Calculated results with some random noise added

approximate r2SCAN meta-GGA run on hcp cobalt metal in No. 194, diffusion of Co-site vanadium via Co vacancies finished: 3D migration barrier = 1.24 eV
approximate r2SCAN meta-GGA run on anatase titanium(IV) oxide in No. 141, interstitial Br (Br_{i}) diffusion, 1+ charge state finished: 3D migration barrier = 0.86 eV
approximate HSE06 hybrid DFT run on monoclinic hafnium dioxide in No. 14, interstitial P (P_{i}) diffusion, 1- charge state finished: barrier to migration along the (1 0 0) plane = 1.46 eV
approximate HSE06 hybrid DFT run on Cu2O in Pn-3m, Be migration by the interstitial mechanism, cuprite, charge +2 (remark: In r2SCAN a form with the displaced host atom further from the guest, or the host further rearranged, lies up to 0.1 eV below the lowest compact form; The lowest form's or the saddle's largest moves, in the smaller cell and then in HSE06, add up to over 0.8 Å, so HSE06's value is less sure) finished: 3D migration barrier = 0.36 eV
approximate HSE06 hybrid DFT run on fluorite-type calcium difluoride in No. 225, interstitial Zn (Zn_{i}) diffusion, neutral charge state finished: 3D migration barrier = 1.29 eV
approximate r2SCAN meta-GGA run on ZnTe in F-43m, Ti migration by the interstitial mechanism, zinc-blende, charge +2, unpaired electrons: 2 finished: 3D migration barrier = 1.19 eV
approximate r2SCAN meta-GGA run on SiC in F-43m, B migration by the vacancy mechanism, 3C, on C's site, paired with a vacancy of C, charge +1 finished: 3D migration barrier = 5.47 eV
approximate r2SCAN meta-GGA run on monoclinic zirconium oxide in No. 14, diffusion of Zr-site Ti via Zr vacancies, 4- charge state finished: barrier to migration in the [0 0 1] direction = 2.39 eV
approximate r2SCAN meta-GGA run on AlAs in F-43m, H migration by the interstitial mechanism, zinc-blende, charge +1 finished: 3D migration barrier = 0.61 eV
approximate HSE06 hybrid DFT run on WS2 in P63/mmc, As migration by the interstitial mechanism, bulk 2H, charge -1 (remark: In r2SCAN a form with the displaced host atom further from the guest, or the host further rearranged, lies up to 0.3 eV below the lowest compact form) finished: barrier to migration along the (0 0 1) plane = 0.38 eV
approximate r2SCAN meta-GGA run on fcc gold in No. 225, diffusion of Au-site Ge via Au vacancies finished: 3D migration barrier = 0.32 eV
approximate HSE06 hybrid DFT run on wurtzite beryllium monoxide in No. 186, interstitial Sb (Sb_{i}) diffusion, 1- charge state finished: barrier to migration along the (0 0 1) plane = 1.14 eV
approximate HSE06 hybrid DFT run on zincblende boron nitride in No. 216, diffusion of B-site Ga via B vacancies, 3- charge state finished: 3D migration barrier = 3.63 eV
approximate HSE06 hybrid DFT run on zincblende indium monophosphide in No. 216, interstitial Hf (Hf_{i}) diffusion, 2+ charge state finished: 3D migration barrier = 1.3 eV
approximate r2SCAN meta-GGA run on ordered crystalline indium gallium zinc oxide in No. 10, interstitial Sn (Sn_{i}) diffusion, 4+ charge state (remark: In r2SCAN a form with the displaced host atom further from the guest, or the host further rearranged, lies up to 0.9 eV below the lowest compact form) finished: barrier to migration in the [0 1 0] direction = 1.1 eV
approximate r2SCAN meta-GGA run on MoS2 in P63/mmc, H migration by the interstitial mechanism, bulk 2H, charge -1 finished: barrier to migration along the (0 0 1) plane = 0.06 eV